Surrogate-model predictions

Q: What does estimated r2SCAN+rVV10 give for the rhombohedral Ba$_{3}$Nb$_{2}$O$_{8}$ (0001)/zircon-type YVO$_{4}$ (110) interface?
A: The work of separation per unit area is 0.8 J/m².

Task: estimate the estimated r2SCAN+rVV10 result for Fm-3m CaSe(100) on Immm Na2PtO2(010).
Answer: work of separation per unit area 0.68 J/m²

Task: estimate the estimated r2SCAN+rVV10 result for the monoclinic MoTe$_{2}$ (001)/hexagonal MoC (11-20) interface.
Answer: work of separation per unit area 1.22 J/m²

Q: What does estimated r2SCAN+rVV10 give for the cubic ThN (111)/bct In (001) interface?
A: The work of separation per unit area is 2.33 J/m².

Task: estimate the estimated r2SCAN+rVV10 result for the trigonal Ti$_{2}$O (0001)/SiO$_{2}$ (101) (P4$_{1}$2$_{1}$2) interface (remark: this method failed a lab check: work of separation).
Answer: work of separation per unit area 3.51 J/m²

Task: estimate the estimated r2SCAN+rVV10 result for Fe (110) on YAlO$_{3}$ (010) (orthorhombic perovskite type) (remark: this method failed a lab check: a work of adhesion's change between two substrates).
Answer: interface separation energy 2.34 J/m²

Q: What does estimated r2SCAN+rVV10 give for the cubic InAs (110)/vacancy-ordered double perovskite Cs$_{2}$ZrCl$_{6}$ (110) interface?
A: The work of separation per unit area is 0.16 J/m².

Task: estimate the estimated r2SCAN+rVV10 result for Ta (110) on TaB (111) (CrB type) (remark: this method has passed no lab check, and failed one on pairs that react).
Answer: interface separation energy 5.17 J/m²

Task: estimate the estimated r2SCAN+rVV10 result for Mo (110) on MgTiO$_{3}$ (0001) (ilmenite type) (remark: this method failed a lab check: a work of adhesion's change between two substrates).
Answer: interface separation energy 1.42 J/m²

Q: What does estimated r2SCAN+rVV10 give for the cubic HfRu (100)/hexagonal CuS (0001) interface?
A: The work of separation per unit area is 4.72 J/m².

Q: What does estimated r2SCAN+rVV10 give for the tetragonal Sn (110)/hexagonal LaSeF (10-14) interface (remark: this method failed a lab check: work of separation)?
A: The work of separation per unit area is 0.74 J/m².

Q: What does estimated r2SCAN+rVV10 give for the NaCl-type InTe (110)/β-Co (100) interface?
A: The work of separation per unit area is 2.06 J/m².

Task: estimate the estimated r2SCAN+rVV10 result for the NaCl-type PaN (111)/orthorhombic BaAg$_{2}$ (011) interface.
Answer: work of separation per unit area 1.7 J/m²

Q: What does estimated r2SCAN+rVV10 give for the rhombohedral RhF$_{3}$ (01-12)/monoclinic TiS$_{3}$ (001) interface?
A: The work of separation per unit area is 0.52 J/m².

Task: estimate the estimated r2SCAN+rVV10 result for the cubic ScS (100)/tetragonal Ba$_{2}$CaWO$_{6}$ (001) interface (remark: this method failed a lab check: work of separation).
Answer: work of separation per unit area 0.97 J/m²

Q: What does estimated r2SCAN+rVV10 give for the D0a Cu$_{3}$Al (021)/hexagonal YCu$_{5}$ (10-10) interface?
A: The work of separation per unit area is 3.04 J/m².

Task: estimate the estimated r2SCAN+rVV10 result for Fm-3m ZrB12(111) on P63/mmc Ti3SiC2(0001).
Answer: work of separation per unit area 8.18 J/m²

Task: estimate the estimated r2SCAN+rVV10 result for La (001) on Ta-terminated Ta$_{2}$B (001) (CuAl2 type) (remark: this method has passed no lab check, and failed one on pairs that react).
Answer: interface separation energy 2.46 J/m²

Q: What does estimated r2SCAN+rVV10 give for P4/mmm CuAu(001) on Pnma BaCu2S2(100) (remark: this method failed a lab check: work of separation)?
A: The work of separation per unit area is 2.41 J/m².

Q: What does estimated r2SCAN+rVV10 give for P63/mmc Sr(10-11) on Pnma FeB(110)?
A: The work of separation per unit area is 2.05 J/m².

Task: estimate the estimated r2SCAN+rVV10 result for the tetragonal NbAs (001)/antifluorite Ir$_{2}$P (110) interface.
Answer: work of separation per unit area 4.57 J/m²

Q: What does estimated r2SCAN+rVV10 give for the cubic CoSi (100)/tetragonal TaRu (110) interface?
A: The work of separation per unit area is 4.54 J/m².

Q: What does estimated r2SCAN+rVV10 give for the hexagonal Be (0001)/cubic AgCl (100) interface (remark: this method failed a lab check: work of separation)?
A: The work of separation per unit area is 1.12 J/m².

Q: What does estimated r2SCAN+rVV10 give for the tetragonal CoPt (001)/hexagonal NiAs (10-10) interface?
A: The work of separation per unit area is 3.5 J/m².